Machine-learning estimates for real and hypothetical materials

formula, symmetry, functional, Drude plasma frequency [eV]
Hf2ONCl2, "R3m, No. 160", ML-DFT-r2SCAN, 2.5
Sr2CdO4, "I4/mmm, No. 139", ML-DFT-r2SCAN, 2.9
CaScMg, "P4/nmm, No. 129", ML-DFT-r2SCAN, 2.6
Y3Rh2PtZn3, P-62m, ML-DFT-r2SCAN, 3.7
Sc3Pt3Al2, P63/mcm, ML-DFT-r2SCAN, 3.0
Zr5AsP3, Cm, ML-DFT-r2SCAN, 2.6
LiLa4Mg3In3Ge5Ru, "Cmm2, No. 35", ML-DFT-r2SCAN, 1.8
Cu9Ga2Te, P4/mmm, ML-DFT-r2SCAN, 6.2
Sc3Zr3In2, "P-6m2, No. 187", ML-DFT-r2SCAN, 2.1
ScLa2MgAu4, "R-3m, No. 166", ML-DFT-r2SCAN, 3.8
LaYNi2B2N2, P4mm, ML-DFT-r2SCAN, 4.3
Y4Mg3Zr2Pt6, "P4/mbm, No. 127", ML-DFT-r2SCAN, 2.7
CaCo2P2, I4/mmm, ML-DFT-r2SCAN, 4.2
HfPtP, P4/nmm, ML-r2SCAN+rVV10, 4.3
La2Cu4GaSn3, "P-4m2, No. 115", ML-DFT-r2SCAN, 4.6
ZrCoAs, "Pnma, No. 62", ML-DFT-r2SCAN, 1.0